Estimates for ideal, clean interfaces

At the ML-r2SCAN+rVV10 level, Ag(001) on GeO2(101) (rutile structure) (remark: this method failed a lab check: a work of adhesion's change between two substrates) shows a work of separation of 1.22 J/m².